Q: What does ML-r²SCAN+rVV10 shifted to the HSE06 gap give for B24H34Cl2O2Si2 in P-1?
A: The reciprocal dispersive power is 34.8.

Q: What does ML-r2SCAN give for KHf2(AsO4)3 in R-3c, No. 167 (at T = 300 K)?
A: The ρc_v is 1.90 MJ/(m³ K).

Q: What does ML-r2SCAN give for MnTi2Ir in P-62m, No. 189?
A: The interband part of Im ε(ω) at a photon energy of 1.5 eV is 31.2.

Q: What does ML-r2SCAN give for V5NiIr4 in P4/mmm, No. 123?
A: The bulk resistivity × electron mean free path is 7.2 ×10⁻¹⁶ Ω m².

Q: What does ML-r2SCAN give for Cs2InAlSe4 in C2/c, No. 15?
A: The elastic modulus is 19.1 GPa.

Task: estimate the ML-r2SCAN result for AgCoF4 in P2_1/c, No. 14.
Answer: shear wave velocity 2.11 km/s

Task: estimate the ML-r²SCAN+rVV10 with HSE06 band edges result for TaN(10-10) (P-6m2) on a Bi2Te3(0001) (R-3m) substrate (remark: this method failed a lab check).
Answer: p-type Schottky barrier height 0.18 eV

Task: estimate the ML-r²SCAN shifted to the HSE06 gap result for CuScSnS3 in P2_1/m, No. 11.
Answer: refractive index in the long-wavelength limit 2.96

Task: estimate the ML-r²SCAN, against HSE06's band edges result for chromium incorporated on the antimony sublattice (CrSb) in Sr3Sb2O6 in P-1, No. 2.
Answer: deepest defect transition level, from the nearer of the VBM and CBM 1.52 eV

Task: estimate the ML-r2SCAN result for La3Ir2O in C2/c.
Answer: bulk modulus 84 GPa

Q: What does ML-r²SCAN+rVV10 give for Ba5Bi2O2 in P4/mmm, No. 123?
A: The bulk modulus is 40 GPa.

Q: What does ML-r²SCAN+U and HSE06 give for Mg2Mn3O8 in P6_3mc, No. 186?
A: The n_max − n_min is 0.555.

Task: estimate the ML-r2SCAN result for CoZrF6 in Fm-3m.
Answer: energy gain of the FM state over the most stable alternative spin configuration -2 meV per magnetic atom

Q: What does ML-r²SCAN shifted to the HSE06 gap give for BaSb2Nb2O9 in Cmc2_1, No. 36?
A: The ideal PCE at 0.5 μm absorber thickness (direct transitions only) is 0.4 %.

Q: What does ML-r2SCAN give for Hf3Ir in Pm-3n, No. 223?
A: The bulk resistivity × electron mean free path is 12.9 ×10⁻¹⁶ Ω m².

Q: What does ML-r2SCAN give for NdMnIrSi2 in P4/nmm, No. 129?
A: The volume per atom is 17.4 Å3/atom.